Machine-learning estimates, not calculations

{"formula": "B2 YbIn(111) on a cubic CdTe(100) substrate", "xc": "estimated r2SCAN+rVV10", "remark": "this method failed a lab check: work of separation", "work of separation [J m⁻²]": 1.21}
{"formula": "cubic BaSnO₃(100) on an α-GaGeTe(0001) substrate", "xc": "estimated r2SCAN+rVV10", "work of separation [J m⁻²]": 0.41}
{"formula": "rock-salt ThGe(100) on a cubic KCl(100) substrate", "xc": "estimated r2SCAN+rVV10", "remark": "this method failed a lab check: work of separation", "work of separation [J m⁻²]": 0.72}
{"formula": "I4/mmm TiAl3(101) on Fm-3m Cs2PtCl6(110)", "xc": "estimated r2SCAN+rVV10", "remark": "this method failed a lab check: work of separation", "work of separation [J m⁻²]": 1.36}
{"formula": "orthorhombic TiSi(110) on a cubic antiperovskite K₃OI(100) substrate", "xc": "estimated r2SCAN+rVV10", "remark": "this method failed a lab check: work of separation", "work of separation [J m⁻²]": 1.65}
{"formula": "P3121 AlPO4(0001) on R-3 ZnPdF6(0001)", "xc": "estimated r2SCAN+rVV10", "work of separation [J m⁻²]": 1.76}
{"formula": "Pb(001) on AlF3(01−12) (rhombohedral trifluoride structure)", "xc": "estimated r2SCAN+rVV10", "remark": "this method failed a lab check: a work of adhesion's change between two substrates", "work of separation [J m⁻²]": 0.25}
{"formula": "hexagonal AuSn(10-10) on a trigonal SrMg₂As₂(0001) substrate", "xc": "estimated r2SCAN+rVV10", "remark": "this method failed a lab check: work of separation", "work of separation [J m⁻²]": 0.87}
{"formula": "RuAl(110) on N-ended Ti3AlN(001) (antiperovskite structure)", "xc": "estimated r2SCAN+rVV10", "remark": "this method has passed no lab check, and failed one on pairs that react", "work of separation [J m⁻²]": 3.78}
{"formula": "orthorhombic CoB(110) on an orthorhombic Li₂PdO₂(001) substrate", "xc": "estimated r2SCAN+rVV10", "remark": "this method failed a lab check: work of separation", "work of separation [J m⁻²]": 1.67}
{"formula": "body-centered cubic Mo(111) on a monoclinic PbTi₃O₇(001) substrate", "xc": "estimated r2SCAN+rVV10", "remark": "this method failed a lab check: work of separation", "work of separation [J m⁻²]": 2.28}
{"formula": "β-Co(111) on an orthorhombic Cu₃Sn(100) substrate", "xc": "estimated r2SCAN+rVV10", "work of separation [J m⁻²]": 3.08}
{"formula": "Re(0001) on CaWO₄(001)", "xc": "estimated r2SCAN+rVV10", "remark": "this method failed a lab check: a work of adhesion's change between two substrates", "work of separation [J m⁻²]": 0.94}
{"formula": "trigonal Li₂ZrF₆(10-10) on a rhombohedral RbLuSe₂(10-14) substrate", "xc": "estimated r2SCAN+rVV10", "work of separation [J m⁻²]": 0.25}
{"formula": "cubic TiW(111) [bcc (111)] on a monoclinic Pd₇Se₂(001) substrate", "xc": "estimated r2SCAN+rVV10", "work of separation [J m⁻²]": 5.08}
{"formula": "trigonal CaMg₂As₂(10-11) on an orthorhombic SnS(100) substrate", "xc": "estimated r2SCAN+rVV10", "work of separation [J m⁻²]": 0.5}
{"formula": "tetragonal Nb₃B₂(100) on a tetragonal AgGaS₂(110) substrate", "xc": "estimated r2SCAN+rVV10", "remark": "this method failed a lab check: work of separation", "work of separation [J m⁻²]": 2.6}
{"formula": "P63/mmc AuSn(0001) on Fm-3m TaN(100)", "xc": "estimated r2SCAN+rVV10", "work of separation [J m⁻²]": 1.63}
{"formula": "orthorhombic Ti₃B₄(001) on a cubic MgPd(110) substrate", "xc": "estimated r2SCAN+rVV10", "work of separation [J m⁻²]": 2.58}
{"formula": "α-Al(100) on a cubic LuMg(111) substrate", "xc": "estimated r2SCAN+rVV10", "work of separation [J m⁻²]": 2.15}
{"formula": "P4/nmm LaOCl(001) on P63/mmc SrIn2P2(0001)", "xc": "estimated r2SCAN+rVV10", "work of separation [J m⁻²]": 0.54}
{"formula": "cubic Nb₃Pt(100) on an orthorhombic Ni₂Si(100) substrate", "xc": "estimated r2SCAN+rVV10", "work of separation [J m⁻²]": 4.66}
{"formula": "t-HfO₂(101) on a hexagonal CaAgAs(10-10) substrate", "xc": "estimated r2SCAN+rVV10", "work of separation [J m⁻²]": 1.27}
{"formula": "D0a Cu₃Al(001) on a rhombohedral BaSnF₆(01-12) substrate", "xc": "estimated r2SCAN+rVV10", "remark": "this method failed a lab check: work of separation", "work of separation [J m⁻²]": 0.59}
{"formula": "orthorhombic Y₃Ge₅(011) on a tetragonal BaTiO₃(100) substrate", "xc": "estimated r2SCAN+rVV10", "remark": "this method failed a lab check: work of separation", "work of separation [J m⁻²]": 1.99}
{"formula": "P21/c Pd7Se2(001) on P4/mmm CoPt(100)", "xc": "estimated r2SCAN+rVV10", "work of separation [J m⁻²]": 3.34}
{"formula": "Fddd TiSi2(010) on Fm-3m Pt(100)", "xc": "estimated r2SCAN+rVV10", "work of separation [J m⁻²]": 4.8}
{"formula": "monoclinic NbAs₂(20-1) on a hexagonal ZrB₂(0001) substrate", "xc": "estimated r2SCAN+rVV10", "work of separation [J m⁻²]": 3.84}
{"formula": "trigonal Pd₃P₂S₈(0001) on a rhombohedral TlErS₂(0001) substrate", "xc": "estimated r2SCAN+rVV10", "work of separation [J m⁻²]": 0.16}
{"formula": "full-Heusler Co₂FeAl(110) on a hexagonal PtSb(10-10) substrate", "xc": "estimated r2SCAN+rVV10", "work of separation [J m⁻²]": 2.61}
{"formula": "cubic Mo₃Si(100) on a NiAs-type RhTe(10-10) substrate", "xc": "estimated r2SCAN+rVV10", "work of separation [J m⁻²]": 2.78}
{"formula": "rhombohedral PdCoO₂(0001) on a cubic Laves phase YPt₂(111) substrate", "xc": "estimated r2SCAN+rVV10", "work of separation [J m⁻²]": 5.22}